Estimates from a network trained on simulations for materials that may not exist (not simulated directly).

* Rb2Ba22Ge8O39 in P2/m, No. 10: ML-DFT-r2SCAN shear modulus 32.2 GPa
* ScAgSnS3 in Pnma, S vacancy, in the growth that favours it most: ML-r2SCAN with HSE06 band edges (remark: further charges may be stable) formation energy with Fermi level in mid gap 1.76 eV
* GeS2 in Fdd2, No. 43, P replacing S: ML-DFT-HSE06 (remark: further charges may be stable) transition level above valence band (0/-1) 1.82 eV
* cubic TiC(100) contact on monoclinic As2Te3(201): ML-r2SCAN+rVV10 with HSE06 band edges (remark: this method failed a lab check) electron barrier 0.20 eV
* Tl(0001)–CaF2(111) (fluorite type) interface: ML-r2SCAN+rVV10 with HSE06 band edges electron barrier 3.21 eV
* Ag8GeS6 in Pna2_1, No. 33, Al replacing Ge: ML-DFT-HSE06 (remark: further charges may be stable) transition level above valence band (0/-1) 0.03 eV
* amorphous Si0.53B0.26Ca0.21O1.66: ML-r2SCAN+rVV10 (remark: a learned potential made the glass) formation energy -2.96 eV/atom
* amorphous Si0.39Sc0.32Al0.15La0.14OxNy (N/(N+O) = 0.21): ML-DFT-r2SCAN (remark: a learned potential made the glass) estimated gap with tail states 3.32 eV
* Zr5Ta15Cu4Ni12 in I4/mmm, No. 139, (103)-oriented surface: ML-DFT-r2SCAN surface energy 2.50 J/m2
* amorphous H31Ti69 (mass density 2.096 g cm⁻³): ML-r2SCAN+rVV10 (remark: a learned potential made the glass) formation energy -0.17 eV/atom
* normal spinel NiAl2O4: ML-PBE0 static dielectric constant 8.9
* tetragonal BaWO4(001) with a cubic SrZrO3(100) overlayer: ML-r2SCAN+rVV10 (remark: this method failed a lab check) work of separation 1.29 J/m²
* In5Se4 in I2_12_12_1, No. 24, neutral vacancy on the Se sublattice, Se-rich: ML-DFT-r2SCAN formation energy 1.79 eV
* Zn3GeRuSe9 in Ibam, No. 72: ML-r2SCAN+rVV10 (remark: without LO-TO splitting) highest zone-center phonon 299 cm-1
* Ti3Si in I-4, No. 82, (101)-oriented surface: ML-DFT-r2SCAN surface energy 2.10 J/m2
* Ca4Pt3Au in I4/mmm, No. 139: ML-DFT-r2SCAN formation energy -0.91 eV/atom